At the ML-DFT (r2SCAN) level, Ta2Pd5Pt (Amm2) shows a shear modulus G of 89 GPa.

At the ML-hybrid DFT (HSE06) level, In2UO6 (Pbcn, No. 60) shows an electronic contribution to the dielectric constant of 4.42.

At the ML-r²SCAN+rVV10 level, 41.9GeO2·16.3Nb2O5·22.1TiO2·19.8TeO2 glass (remark: a learned potential made the glass) shows a formation energy of -2.24 eV atom⁻¹.

At the ML-r²SCAN+rVV10 level, Ga8Sb24Se68 glass (remark: a learned potential made the glass) shows an elastic modulus (E) of 20.6 GPa.